ML-r2SCAN+rVV10 gives glassy Al₀.₆₂Zr₀.₂₂La₀.₁₆O₀.₄₃₉N₀.₇₈₁ (remark: a learned potential made the glass) a Young's modulus (Y) of 148 GPa.
ML-r2SCAN+rVV10 with HSE06 band edges gives CuPd(110)/LiAlO₂(100) an electron Schottky barrier of 2.71 eV.
ML-r2SCAN+rVV10 with HSE06 band edges gives Ag(001)/α-cristobalite-type SiO₂(101) an electron Schottky barrier of 3.43 eV.
ML-r2SCAN+rVV10 predicts that LiMg₂RuH₇ in P6₃/mmc has a lattice contribution to the thermal conductivity at 300 K (directional average, single isotope per element, r2SCAN + BTE) of 6.3 W m-1 K-1.
ML-r2SCAN and r2SCAN+rVV10 gives Ca2SnSb2 in Cmc21 a total (electronic + ionic) dielectric constant of 24.6.
ML-r2SCAN+rVV10 with HSE06 band edges predicts that a hexagonal TaS₂(0001) contact on cubic Li₂AgSb(110) (remark: this method failed a lab check) has an electron Schottky barrier of 0.97 eV.
ML-r2SCAN meta-GGA predicts that YAl(BO₃)₂ in P6₃/m has a B0 of 167 GPa.
ML-r2SCAN+rVV10 gives Rb2Gd3Sn2I9Cl6 in Pmn21 an estimated band gap Eg of 2.23 eV.
ML-r2SCAN meta-GGA gives Mg₆Hg₅Se₈S₃ in P3m1 a shear modulus G of 15.4 GPa.
ML-HSE06 hybrid DFT gives Hg₄GeTe₅ in P2₁ an estimated band gap Eg of 0.78 eV.
ML-r2SCAN meta-GGA gives the (0 1 0) CsScCuTe₃ surface in Cmcm an electron work function of 2.40 eV.
ML-r2SCAN+rVV10 with HSE06 band edges predicts that a hexagonal Sc₅Si₃(0001) contact on hexagonal K₃Sb(0001) (remark: this method failed a lab check) has an electron Schottky barrier of -0.34 eV.
ML-r2SCAN+rVV10 gives glassy Zr₃₂Ga₁₄La₁₂Te₄₂ (remark: a learned potential made the glass) a Young's modulus (Y) of 51.5 GPa.
ML-r2SCAN meta-GGA predicts that MoY on amorphous SiO2 (remark: a learned potential made the glass; this method failed a lab check) has an eWF of 3.18 eV.
an ML model of the study of a defect (r2SCAN+rVV10, against HSE06's band edges) gives Hᵢ in TlTbS₂ in R-3m (remark: further charges may be stable) an E_form (mid-gap Fermi level, growth conditions favoring the defect) of 1.64 eV.
ML-r2SCAN meta-GGA predicts that PbPr2FeS5 in I4/mcm (remark: 4f levels left out) has an estimated band gap Eg of 0.14 eV.
ML-HSE06 + SOC predicts that the GaAs₁₋ₓSbₓ (x = 0.5625)/Zn₀.₃₇₅Cd₀.₁₈₇₅Mg₀.₄₃₇₅S₀.₆₈₇₅Se₀.₃₁₂₅ heterojunction on a (001) InP substrate (remark: this method failed a lab check) has a valence band offset Ev(first layer) − Ev(second layer) of 1.93 eV.
an ML model of a dielectric-dependent hybrid + SOC predicts that the SrSnO₃/KTaO₃ heterojunction on a (001) NdGaO₃ substrate (remark: this method failed a lab check) has a conduction band offset Ec(second layer) − Ec(first layer) of -0.60 eV.
ML-r2SCAN+rVV10 with HSE06 band edges predicts that Ta(110)/CaSnO₃(001) has an electron Schottky barrier of 0.15 eV.
ML-r2SCAN meta-GGA predicts that V_Al× in LiMnAl₂ in Fm-3m (aluminum-rich environment) has a ΔEf of 1.26 eV.
ML-r2SCAN meta-GGA gives a dilute W impurity in tin in Fd-3m a ΔH_sol (elemental solute reference) of 3.76 eV.
ML-r2SCAN+rVV10 gives Pd₂RhTe₆ in C2/m a formation energy per atom of -0.37 eV/atom.
ML-r2SCAN with HSE06 band edges predicts that F on O's site in TlHCO2 in Pnna (remark: further charges may be stable) has a donor level (+1/0) above Ev of 2.70 eV.
ML-r2SCAN meta-GGA predicts that V_Al× in Sc₃Al₈Cu₂Pd₃ in P-6m2 (aluminum-rich environment) has a ΔEf of 1.77 eV.